These calculated values have been blurred a little, so none is exact.

The approximate r²SCAN+rVV10 data give the work of separation W_sep for two-layer LiTa2S4 (remark: this method failed a lab check: work of separation) as 0.43 J/m².
Estimated CBO (second layer − the first layer) for a SrSnO3/Ba0.5Pb0.5Hf0.75Sn0.25O3 heterostructure on a (001) Ba0.5Pb0.5Hf0.75Sn0.25O3 substrate (remark: this method failed a lab check: barrier for electrons) (approximate dielectric-dependent hybrid+SOC): 1.63 eV.
Density functional theory with approximate r²SCAN with hybrid band edges puts the conduction-band offset ΔEc (barrier for electrons) for 4H-SiC covered by amorphous Ti0.8Si0.2O1.71N0.19 (remark: a learned potential made the glass; this method failed a lab check: barrier for electrons) at -0.4 eV.
Here the metastable double donor level (2+/+) below Ec for a H–N defect pair (H_i–N_O) in ZnGaInO4 (P2/m, long-range-ordered alloy) is given by approximate HSE06 as about 2.68 eV.
In approximate HSE06, the metastable double donor level (2+/+) below Ec associated with a F–C defect pair (F_O–C_O) in β-Ga2O3 is 2.54 eV.
Approximate r2SCAN | Mg in Ta at 850 K | free energy change per solute atom on segregation from the bulk to grain boundaries | -0.70 eV
